Predictions of a model fitted to DFT for materials that may not exist (not calculations):

crystal; space group; case; method; remark; result
Co₄Mn₄Zr₈N₃; #6; -; ML-r2SCAN; -; predicted band gap 0.00 eV
Na₈H₄SeO; #55; V_{O}× center, O-rich; ML-r2SCAN+U; -; ΔE_f 5.17 eV
a-Hf₀.₄₂La₀.₃₉Zr₀.₁₉O₁.₈₀₅; -; -; ML-r2SCAN; a learned potential made the glass; ε_s 22.6
YB₂–InAs(110) interface; -; -; ML-r2SCAN; -; interface energy 0.38 J/m²
Nb₃SbS₃; #176; -; ML-r2SCAN; -; electrical resistivity at 300 K 164 μΩ·cm
SnMg₄O₂(111) slab; #63; -; ML-r2SCAN; -; workfunction 3.50 eV
NbTaSi₂N₆; #26; -; ML-r2SCAN; -; shear modulus 89 GPa
Pr2Sc3Si4; Pnma; -; ML-r2SCAN; -; bare plasma frequency ω_pl 1.59 eV